Estimates, from a fitted model

For each compound: ML-estimated band gap [eV]; ML-estimated melting point [kelvins]; ML-estimated formation enthalpy per atom [eV/atom]; ML-estimated total thermal conductivity [W/m·K]
Cd(LiO)₂: 3.8 1500 -1.76 6.0
cobalt sulfide Co₂S₃: 0.52 1300 -0.53 7.7
lithium rhodium oxide Li₂Rh₄O₇: 1.7 1600 -1.26 9
Rh0.95Ga0.05I3: 1.2 730 -0.36 1.1
CdGa₂S₃.₈O₀.₂: 3.4 1400 -0.92 2.2
silver zinc barium sulfide AgZnBaS₄: 2.2 1100 -1.03 0.8
FeAsTe: 0.28 1300 -0.24 6.9
SiSnTe₃: 0.73 840 -0.23 1.3
Sc₀.₀₅B₀.₉₅F₃: 9.5 350 -3.11 3.7
Rb₂ZrF₀.₀₃Cl₃.₉₇Br₂: 3.8 940 -2.15 0.63
NaNb2PS9.75O0.25: 1.8 910 -0.80 1.4
LiCu2.95Ag0.05TiTe4: 1.3 1100 -0.52 2.0
Nd2AsH2Cl: 1.5 1500 -1.45 2.2
thallium tin oxide Tl₂SnO₃: 2.4 1000 -1.25 1.9
Cs₂AgBiI₂.₇Br₃.₃: 2.1 810 -1.13 0.30
La9CdGa5Pd3Se25: 1.4 1400 -1.47 0.8